Estimates from a network trained on simulations for known or invented materials (not calculations):

We ran ML-r²SCAN+rVV10 on the hcp Tl(10-10)/orthorhombic FeAl3Si2(001) interface (remark: this method failed a lab check) and found that its work of separation (WoS) is 1.48 J/m^2.

We ran ML-r²SCAN+rVV10 on the cubic CdTe(111)B/trigonal Nd2O2S(0001) interface (remark: this method failed a lab check) and found that its work of separation (WoS) is 0.56 J/m^2.

We ran ML-r²SCAN+rVV10 on the tetragonal MnPd(001)/trigonal Se(10-10) interface (remark: this method failed a lab check) and found that its work of separation (WoS) is 2.65 J/m^2.

When P-3m1 MgAl2C2(10-11) on Fm-3m PbS(111) is calculated with ML-r²SCAN+rVV10 (remark: this method failed a lab check), the work of separation (WoS) is 0.64 J/m^2.

When I4/m Hf5Te4(110) on P63/mmc LiNbO2(0001) is calculated with ML-r²SCAN+rVV10 (remark: this method failed a lab check), the work of separation (WoS) is 0.61 J/m^2.

When the cubic GaP(110)/cubic SrS(100) interface is calculated with ML-r²SCAN+rVV10 (remark: this method failed a lab check), the work of separation (WoS) is 0.37 J/m^2.

When the fluorite-type PtIn2(111)/tetragonal MnAl(001) interface is calculated with ML-r²SCAN+rVV10 (remark: this method failed a lab check), the work of separation (WoS) is 2.24 J/m^2.

When P63/mmc Cr2AlC(0001) on Pm-3m PbTiO3(100) is calculated with ML-r²SCAN+rVV10 (remark: this method failed a lab check), the work of separation (WoS) is 2.92 J/m^2.

We ran ML-r²SCAN+rVV10 on the β-Mo2N(001)/rhombohedral CuGaO2(01-12) interface (remark: this method failed a lab check) and found that its work of separation (WoS) is 2.18 J/m^2.

When the orthorhombic Cu3Sn(021)/hexagonal Ru(10-10) interface is calculated with ML-r²SCAN+rVV10 (remark: this method failed a lab check), the work of separation (WoS) is 3.78 J/m^2.

We ran ML-r²SCAN+rVV10 on the TiSi2(001) (Fddd)/cubic Y2O3(110) interface (remark: this method failed a lab check) and found that its work of separation (WoS) is 1.37 J/m^2.

When the tetragonal Nb3Si2(110)/cubic CsCl(110) interface is calculated with ML-r²SCAN+rVV10 (remark: this method failed a lab check), the work of separation (WoS) is 0.68 J/m^2.

We ran ML-r²SCAN+rVV10 on the orthorhombic GeS(100)/orthorhombic YF3(010) interface (remark: this method failed a lab check) and found that its work of separation (WoS) is 0.27 J/m^2.

We ran ML-r²SCAN+rVV10 on the tetragonal Ta3B2(100)/hexagonal AlN(10-10) interface (remark: this method failed a lab check) and found that its work of separation (WoS) is 3.05 J/m^2.

We ran ML-r²SCAN+rVV10 on the β-Mo2N(001)/rhombohedral YOF(0001) interface (remark: this method failed a lab check) and found that its work of separation (WoS) is 0.68 J/m^2.

We ran ML-r²SCAN+rVV10 on the orthorhombic FeAl3Si2(001)/bcc Mo(110) interface (remark: this method failed a lab check) and found that its work of separation (WoS) is 4.20 J/m^2.